rhombohedral sodium hexahydroxogermanate(IV) (space group R-3) was studied in ML-r2SCAN+rVV10, where its electron effective mass equals 0.47 electron masses.

Within ML-r2SCAN+U, Mg30VZnNi4O37 (space group P-1) is found to have an electron effective mass of 17.5 electron masses.

Within ML-HSE06 with spin-orbit coupling where it matters, over all directions, monoclinic C5H8IN3 (space group P21/c) is found to have an electron effective mass of 4.4 electron masses.

triclinic C24H28B2N4Ni (space group P-1) was studied in ML-r2SCAN+rVV10, where its electron effective mass equals 9.4 electron masses.

Within ML-r2SCAN+rVV10, monoclinic MnP2Se6 (space group C2) is found to have an electron effective mass of 1.42 electron masses.

YAgMnCl6 (space group P-31c) was studied in ML-r2SCAN+U+rVV10, where its electron effective mass equals 1.39 electron masses.

Within ML-r2SCAN+rVV10, tetragonal KBr4Cl (space group I41/amd) is found to have an electron effective mass of 0.62 electron masses.

monoclinic RbAgZnCl4 (space group P21/m) was studied in ML-r2SCAN+U+rVV10, where its electron effective mass equals 0.43 electron masses.

Within ML-DFT-r2SCAN, orthorhombic Rb2LaAcO4 (space group Pmmm) is found to have an electron effective mass of 0.53 electron masses.

C15H18ClF2BrO (space group C2) was studied in ML-r2SCAN+rVV10, where its electron effective mass equals 6.3 electron masses.

Within ML-r2SCAN+rVV10, tetragonal RbAtCl4 (space group I4/mcm) is found to have an electron effective mass of 1.17 electron masses.

Pr2SiS5 (space group P21/c) was studied in ML-DFT-r2SCAN, where its electron effective mass equals 1.42 electron masses.